Estimated by a model fitted to DFT

P-6m2 WC(10-10) on Fm-3m Xe(100) was studied in estimated r2SCAN+rVV10 (remark: this method failed a lab check: work of separation), where its work of separation per unit area equals 0.34 J m⁻².

Within estimated r2SCAN+rVV10, hexagonal Ti2AlC(0001) with a rutile RuO2(100) overlayer is found to have a work of separation per unit area of 5.63 J m⁻².

Within estimated r2SCAN+rVV10, cubic BaO(100) with an orthorhombic SrSnO3(010) overlayer is found to have a work of separation per unit area of 2.69 J m⁻².

Within estimated r2SCAN+rVV10, Sr(111) deposited on α-MoB-structured WB(110) (remark: this method has passed no lab check, and failed one on pairs that react) is found to have an interface separation energy of 2.1 J m⁻².

Within estimated r2SCAN+rVV10, P63/mmc Cr2AlC(0001) on Fm-3m Co2FeAl(100) is found to have a work of separation per unit area of 5.16 J m⁻².

Within estimated r2SCAN+rVV10, F-43m InP(100) on Fm-3m SrCl2(111) is found to have a work of separation per unit area of 0.32 J m⁻².

Within estimated r2SCAN+rVV10, rhombohedral NaInSe2(11-20) with a cubic YPd3(110) overlayer (remark: this method failed a lab check: work of separation) is found to have a work of separation per unit area of 1.93 J m⁻².

Within estimated r2SCAN+rVV10, monoclinic NbTe2(10-1) with a B2 TbMg(100) overlayer is found to have a work of separation per unit area of 2.15 J m⁻².

SiO2(101) (P41212) with an orthorhombic SrCaGe(001) overlayer was studied in estimated r2SCAN+rVV10, where its work of separation per unit area equals 2.72 J m⁻².

Within estimated r2SCAN+rVV10, D03 Fe3Al(100) with a tetragonal Ni2B(101) overlayer is found to have a work of separation per unit area of 4.44 J m⁻².

Within estimated r2SCAN+rVV10, tetragonal Sr2ZnN2(001) with a monoclinic ZrSe3(001) overlayer is found to have a work of separation per unit area of 0.75 J m⁻².

Within estimated r2SCAN+rVV10, Fm-3m Al(111) on I4/mmm Na2HgO2(001) (remark: this method failed a lab check: work of separation) is found to have a work of separation per unit area of 1.06 J m⁻².